ML estimates for possibly hypothetical materials:

| crystal | symmetry | system | functional | mean of the two principal surface stresses (tension positive) [N/m] |
|---|---|---|---|---|
| Li4IrO4 | P2/c | (010) surface | ML-r2SCAN meta-GGA | 0.68 |